trigonal Ra3CoTa2O9 in No. 164
functional: ML-r²SCAN+U
effective mass of holes: 5 mₑ

amorphous As28Ga13Si7Se52
functional: ML-HSE06 hybrid DFT
remark: a learned potential made the glass
predicted band gap (tail states excluded): 2.2 eV

Fm-3m ZrB12(100) on Fm-3m CdO(100), fit 2
functional: ML-r²SCAN+rVV10
remark: this method failed a lab check
work per unit area to separate the interface into two free surfaces: 2.2 J m⁻²

Na3Si9BiAs9P5 in P1
functional: ML-r²SCAN+rVV10
me*: 0.4 mₑ

bilayer CoAs3
functional: ML-r²SCAN+rVV10
remark: this method failed a lab check
energy per unit area required to separate the layers: 0.46 J m⁻²

tetragonal La2Pd5As2 in No. 123
functional: ML-r2SCAN meta-GGA
ωp: 3.2 eV

CdTe (100) (F-43m)/MgS (100) (Fm-3m) junction
functional: ML-r²SCAN+rVV10
remark: this method failed a lab check
work per unit area to separate the interface into two free surfaces: 0.3 J m⁻²

monoclinic Zr4Ir2In3Ga2 in No. 10
functional: ML-r2SCAN meta-GGA
E_f: -0.7 eV/atom

cubic Ca6Zn2N in No. 225
functional: ML-r²SCAN, quasi-harmonic to first order
r²SCAN orientation-averaged coefficient of linear thermal expansion at 300 K: 17 ppm/°C

monoclinic GaAl2Sb3 in No. 9, Zr on the Ga site, in the growth that favours it most
functional: ML-r²SCAN+rVV10 with HSE06 band edges
remark: further charges may be stable
defect formation energy E^f for a mid-gap Fermi level: 2.4 eV

Li2CN2 (101) (I4/mmm) covered by NiSb (10-11) (P63/mmc)
functional: ML-r²SCAN+rVV10 with HSE06 band edges
remark: this method failed a lab check
φBn: 2.5 eV

Ibam Na3AgO2(110) on Fm-3m Ag(111)
functional: ML-r²SCAN+rVV10
remark: this method failed a lab check
work per unit area to separate the interface into two free surfaces: 1.1 J m⁻²